fcc rhodium, dilute Sc solute by ML-r2SCAN → heat of solution ΔH_sol from the pure element -2.36 eV